Estimated by a model fitted to DFT

According to ML-estimated r2SCAN+rVV10, Fm-3m Ir2P(100) on P-6m2 NbN(10-10) has a work of separation of 3.38 J/m^2.